ML estimates for real and hypothetical materials (not first-principles results):

ML-DFT (r2SCAN) gives cubic Mg2NiSi in Fm-3m, cubic a reflectivity (650 nm) of 53.2 %.
ML-DFT (r2SCAN) predicts that tetragonal SrFeCoP2 in I-4m2, tetragonal has a reflectivity (650 nm) of 48.2 %.
ML-DFT (r2SCAN) predicts that tetragonal NbV4 in I4/m, tetragonal has a reflectivity (650 nm) of 57.2 %.
ML-DFT (r2SCAN) gives monoclinic ordered Sc3Te0.5Se1.5Bi in C2/m, monoclinic a reflectivity (650 nm) of 35.8 %.
ML-DFT (r2SCAN) gives orthorhombic La3Ru7 in Pnma, orthorhombic a reflectivity (650 nm) of 63.5 %.
ML-DFT (r2SCAN) predicts that cubic Mg2Co in Fm-3m, cubic has a reflectivity (650 nm) of 60.4 %.
ML-DFT (r2SCAN) predicts that rhombohedral Sr3CaMg6Bi3 in R3, rhombohedral has a reflectivity (650 nm) of 48.0 %.
ML-DFT (r2SCAN) gives hexagonal BaZrPt2Sb2 in P6_3/mmc, hexagonal a reflectivity (650 nm) of 41.5 %.
ML-DFT (r2SCAN) predicts that tetragonal CoNiAl2 in P4/mmm, tetragonal has a reflectivity (650 nm) of 39.6 %.
ML-DFT (r2SCAN) gives MgAu5Zn2 in Fmm2 a reflectivity (650 nm) of 83.5 %.
ML-r2SCAN+rVV10 gives monoclinic Y6ScSb3As2 in C2/m, monoclinic a reflectivity (650 nm) of 35.6 %.
ML-DFT (r2SCAN) gives cubic Tb3Al2Tl9Pt6 in Pm-3m, cubic a reflectivity (650 nm) of 62.5 %.
ML-DFT (r2SCAN) predicts that Sr2Ag4Zn3Cu in P-4m2 has a reflectivity (650 nm) of 77.7 %.
ML-DFT (r2SCAN) predicts that orthorhombic Mg2Zn3Cu in Fmmm, orthorhombic has a reflectivity (650 nm) of 77.1 %.
ML-DFT (r2SCAN) predicts that tetragonal Nb2NiRh in I4_1/amd, tetragonal has a reflectivity (650 nm) of 66.3 %.
ML-DFT (r2SCAN) predicts that tetragonal ordered Rh2ZnSn0.5Si0.5 in P4/mmm, tetragonal has a reflectivity (650 nm) of 49.1 %.